Within ML-r2SCAN+rVV10, non-crystalline Se0.86P0.08Sb0.06 (remark: a learned potential made the glass) is found to have a formation energy of 0.05 eV/atom. Ca3Pd4Bi8 in Pbam was studied in ML-r2SCAN+rVV10, where its shear modulus equals 19.4 GPa. amorphous Al58Y29Si13 oxide was studied in an ML model of a learned potential, where its density equals 3.58 g/cm³. TaBO4 (0 0 1) in I41/a (from the bulk band edges) was studied in ML-r2SCAN+U, where its ionization energy equals 8.06 eV. Within ML-r2SCAN on a learned potential's paths, iron vacancy (V_Fe) diffusion in Zr3Ta3Fe8Si4 in Cmmm (path: the easiest) is found to have a migration barrier of 1.70 eV. non-crystalline Si-N (5 at.% N, balance Si, density 2.456 g/cm³) was studied in ML-r2SCAN+rVV10 (remark: a learned potential made the glass), where its Young's modulus equals 124 GPa. Within ML-r2SCAN+U, VNi21BiRh6O34 (1 1 0) in P-1 is found to have a surface energy of 1.34 J/m2. Within ML-r2SCAN+rVV10, Ba5B4Te4Se7 in Imm2 is found to have a mean electron effective mass of 0.80 m_e. A pair of Au_Sn and Sn_Au antisite defects in Pd4Au2Sn in P1 (charge: 0) was studied in ML-r2SCAN meta-GGA, where its energy to exchange two nearby atoms equals 0.14 eV. Within an ML model of the study of adsorption in HSE06 (starting from r2SCAN's structures), MnAlSi (1 1 0) in I4mm is found to have an adsorption energy of CO by HSE06 of -2.22 eV. RhAlO3 in Pnma was studied in ML-r2SCAN meta-GGA, where its formation energy equals -2.09 eV/atom. Within ML-r2SCAN+rVV10, the (010) surface of Be3AlSiAsP6 in Pmm2 is found to have a surface energy of 1.10 J/m2.